# Surrogate-model predictions for possibly hypothetical materials (not simulated directly)

We ran ML-DFT-HSE06 on NaV3In3Ag2F18(1 0 0) (C2, #5) (from the bulk band edges) and found that its electron affinity is 3.99 eV. When YInAl2O6(1 1 0) (Imm2, #44) (from the bulk band edges) is calculated with ML-DFT-HSE06, the electron affinity is 2.33 eV. We ran ML-DFT-HSE06 on Re3Cl8(1 0 0) (P21/c, #14) (from the bulk band edges) and found that its electron affinity is 4.77 eV. We ran ML-DFT-HSE06 on the (010) surface of Mo2O6·H2O (Cm) (from the bulk band edges) and found that its electron affinity is 4.84 eV. We ran ML-DFT-HSE06 on Hg2GeSiP4(1 0 0) (I-4, #82) (from the bulk band edges) and found that its electron affinity is 4.21 eV. When Pb9Te4Cl10(1 0 0) (P4/n, #85) (from the bulk band edges) is calculated with ML-DFT-HSE06, the electron affinity is 3.62 eV. When La3CuSnSe7(10-10) (P63, #173) (from the bulk band edges) is calculated with ML-r2SCAN+rVV10, the electron affinity is 3.86 eV. We ran ML-DFT-HSE06 on Ba24ZrMo7O48(0 0 1) (P1, #1) (from the bulk band edges) and found that its electron affinity is 0.83 eV.